To the reader: each result here is what a machine-learned model estimates the named functional would give, not a calculation or measurement. Some random noise has been added.

When one Ti atom in an interstitial position held at a vacant site bordered by four P in substitutional positions in silicon-I (remark: all defects neutral) is treated with ML-HSE06, the binding energy of the added interstitial is 2.5 eV.
In this work, the Eb for neutral pair from neutral constituents (positive means attraction) for germanium-site nickel next to germanium-site antimony in rutile GeO2 at the ML-HSE06 level is about 3.0 eV.
ML-HSE06 pairing energy (isolated defects minus complex) for neutral defects for the Hf-vacancy pair (Hfᵢ–V_{Al}) in AlAs: about 5.4 eV.
ML-HSE06 complex binding energy (neutral pair from neutral constituents, positive if bound) for a defect pair of phosphorus incorporated on the gallium sublattice and hydrogen incorporated on the antimony sublattice in gallium antimonide-I: 1.5 eV.
Within ML-HSE06, the binding energy (neutral defects, > 0 is attractive) for a boron interstitial defect paired with a vanadium interstitial defect in Ge comes to about 1.8 eV.
The ML-HSE06 result for the pair binding energy (neutral charge states, negative if unbound) of the nearest-neighbour configuration of one Zn atom adsorbed on the sheet and one In atom in place of a host W atom in 1L-WSe2 is 1.4 eV.
For the interstitial detachment energy (cost of moving the added interstitial far from the cluster, all species neutral) for the Ni interstitial trapped by the dopant-decorated vacancy SiV in diamond-cubic Ge (Fd-3m, cubic), the ML-HSE06 value is 3.33 eV.
Turning to the NiAl(110)-on-B-terminated aluminium diboride-type YB2(0001) interface carrying O at a coverage of 0.81 ML (remark: not checked against measurements), the ML-r²SCAN relaxed adhesion energy (work per area to split the interface, minimized over which surface keeps the impurity) amounts to 0.5 J m-2.
ML-HSE06 predicts the binding energy (positive if they attract) (between neutral defects) for B at the Ge position complexed with vanadium at the Si position in zinc-blende SiGe (alloy in an ordered configuration) to be about 1.6 eV.
For the association energy (energy cost of separating the pair) for neutral defects for the manganese–scandium complex (Mn_i–Sc_i) in Si, the ML-HSE06 value is 1.3 eV.
